Estimates, from a fitted model

Columns: ML-estimated fundamental gap [eV]; ML-estimated formation enthalpy [eV/atom]; ML-estimated θ_D [K]
Hf₀.₄Zr₀.₆O₂ | 5.20, -3.84, 534
BaIn2(V2O7)2 (C2/c) | 2.48, -2.42, 344
CaBe₂Cd₂Sn₂P₆ | 1.17, -0.38, 330
Rb₃In₃Sn₇Se₂₀ | 1.79, -0.65, 156
Zr4Bi2O11 | 3.41, -2.97, 421
B₄As₆S₄Tc | 1.21, -0.35, 366
Pm2S0.06O2.94 | 4.88, -3.80, 388
Lu(GaS₂)₃ | 2.95, -1.28, 280
CdS₀.₀₅Se₁.₉₅ | 1.59, -0.43, 207
Al₃In₄O₁₀ | 4.05, -2.57, 571
BeAl₃ZnFeO₈ | 3.06, -2.84, 750
Zn₀.₀₁Ga₀.₉₈As₀.₉₉Te₀.₀₂ | 1.37, -0.40, 334
Yb₀.₀₇₉₄Fe₁.₉₀₄₆P₀.₀₀₉₅O₃ | 2.19, -1.80, 553
Al₃SnH₃S₇ | 3.15, -0.80, 245
MnSr₂S₄ | 1.25, -1.68, 274
Ge₂Cu₅S₇ | 1.33, -0.39, 328
CaLi₂GeSe₄ | 2.49, -1.24, 240
Ca2In2Br6NCl | 3.39, -1.53, 159
V₄Cr₂CoO₁₂ | 1.52, -2.36, 516
Li0.27Cu1.73ZnSrO4 | 1.45, -1.71, 392
Fe₃SN₂Cl | 1.21, -0.39, 349
Gd₁.₂Sc₀.₈Se₃ | 1.16, -2.02, 245
KAgC₂N₂O₂ | 3.99, -0.60, 194
CaV₀.₅W₀.₅O₃ | 0.78, -2.85, 508